Neural-network predictions (not simulated directly):

ZrRu on CdZnTe2(110)
functional: ML-r²SCAN
interface energy: 0.75 J/m²

Ni2In3 on InGaP2(001)
functional: ML-r²SCAN
interface energy: 0.79 J/m²

Hf5Ga3 on BeTe(001)
functional: ML-r²SCAN
interface energy: 0.52 J/m²

PdSn on GaP(110)
functional: ML-r²SCAN
interface energy: 0.97 J/m²

LuSi on ZnO(000-1)
functional: ML-r²SCAN
interface energy: -5.40 J/m²

ZrNi2Si2 on Si(111), with In segregated at the interface
functional: ML-r²SCAN
interface energy: 1.09 J/m²

TaPt3 on InP(001)
functional: ML-r²SCAN
interface energy: 0.83 J/m²

Zr2Rh on 3C-SiC(001)
functional: ML-r²SCAN
interface energy: 1.15 J/m²

PtBi on Si(100), with Te segregated at the interface
functional: ML-r²SCAN
interface energy: 0.10 J/m²

ZrAl3 on SiGe(110)
functional: ML-r²SCAN
interface energy: 1.06 J/m²

Sc2Sb on InP(001)
functional: ML-r²SCAN
interface energy: -0.88 J/m²

RhBi on 6H-SiC(000-1)
functional: ML-r²SCAN
interface energy: 0.75 J/m²

La2Ni3 on β-Ga2O3(100)
functional: ML-r²SCAN
interface energy: -3.63 J/m²

Ta on GaP(110)
functional: ML-r²SCAN
interface energy: -0.08 J/m²

RhIn on GaAs(100)
functional: ML-r²SCAN
interface energy: 0.88 J/m²

Nb3Pt on CdSe(0001)
functional: ML-r²SCAN
interface energy: 0.55 J/m²